Estimates, from a fitted model

Columns: ML-estimated hardness [gigapascals]; ML-estimated thermal conductivity κ [W/(m K)]
BiGeSe3: 1.27, 0.91
K2Al1.9Ga0.1P3: 3.22, 2.75
ZrTa2: 4.00, 16.3
Zr0.94Y0.06O1.926: 11.8, 4.26
Ba4Cu2S: 1.18, 1.29
OMgS: 5.9, 5.7
Tl3AsO3: 1.04, 0.77
Eu3Ni2Sn8Pd4: 3.85, 13.0